Machine-learning estimates for real and hypothetical materials.

Calculations on amorphous Ge-Te-S-Si-Ga (31 at.% Te, 22 at.% S, 8 at.% Si and 5 at.% Ga, balance Ge) with ML-r2SCAN+D3 (remark: a learned potential made the glass) yield an estimated bandgap energy with band tails omitted of 1.3 eV. Calculations on amorphous Ga60Y40 oxynitride with 11% N with ML-r2SCAN meta-GGA (remark: a learned potential made the glass) yield an estimated E_gap (incl. tail states) of 3.1 eV. Calculations on amorphous Ga-As-Sb-S (29 at.% As, 15 at.% Sb and 12 at.% S, balance Ga) with ML-r2SCAN+D3 (remark: a learned potential made the glass) yield an estimated bandgap energy with band tails omitted of 1.5 eV. With ML-HSE06 hybrid DFT, we obtain for amorphous Al43Sb40Y17 oxide (remark: a learned potential made the glass) an estimated E_gap (incl. tail states) of 4.3 eV. Calculations on amorphous Se-Si-As (24 at.% Si and 5 at.% As, balance Se) with ML-r2SCAN+D3 (remark: a learned potential made the glass) yield an estimated bandgap energy with band tails omitted of 2.1 eV. Calculations on amorphous Ta48Sb36La16 oxide with ML-r2SCAN meta-GGA (remark: a learned potential made the glass) yield an estimated E_gap (incl. tail states) of 3.5 eV. With ML-r2SCAN+D3, we obtain for amorphous Se-Ge-As (11 at.% Ge and 11 at.% As, balance Se) (remark: a learned potential made the glass) an estimated bandgap energy with band tails omitted of 1.7 eV. With ML-HSE06 hybrid DFT, we obtain for amorphous Sr49As38Ti13 oxide (remark: a learned potential made the glass) an estimated E_gap (incl. tail states) of 4.7 eV. With ML-r2SCAN meta-GGA, we obtain for amorphous AlSiSrON (23.1 at.% Al, 13.5 at.% Si, 1.9 at.% Sr, 57.9 at.% O and 3.7 at.% N) (remark: a learned potential made the glass) an estimated E_gap (incl. tail states) of 3.8 eV. With ML-HSE06 hybrid DFT, we obtain for amorphous Te74Al26 oxynitride with 28% N (remark: a learned potential made the glass) an estimated E_gap (incl. tail states) of 2.8 eV. With ML-r2SCAN+D3, we obtain for amorphous Te-Ge-Ga (19 at.% Ge and 13 at.% Ga, balance Te) (remark: a learned potential made the glass) an estimated bandgap energy with band tails omitted of 1.0 eV. Calculations on amorphous Si67Mg29Ti4 oxide with ML-HSE06 hybrid DFT (remark: a learned potential made the glass) yield an estimated E_gap (incl. tail states) of 4.7 eV. With ML-r2SCAN+D3, we obtain for amorphous Ge37Si16Te22Se25 (remark: a learned potential made the glass) an estimated bandgap energy with band tails omitted of 1.3 eV. With ML-r2SCAN meta-GGA, we obtain for silicon magnesium tantalum oxide glass (Mg/(Si+Mg+Ta) = 0.1, Ta/(Si+Mg+Ta) = 0.06) (remark: a learned potential made the glass) an estimated E_gap (incl. tail states) of 4.1 eV. Calculations on amorphous MgSiON (38.9 at.% Mg, 8.5 at.% Si, 45.7 at.% O and 6.8 at.% N) with ML-HSE06 hybrid DFT (remark: a learned potential made the glass) yield an estimated E_gap (incl. tail states) of 3.8 eV. Calculations on amorphous Se-Sb-Ga-Te (28 at.% Sb, 19 at.% Ga and 17 at.% Te, balance Se) with ML-r2SCAN+D3 (remark: a learned potential made the glass) yield an estimated bandgap energy with band tails omitted of 1.4 eV.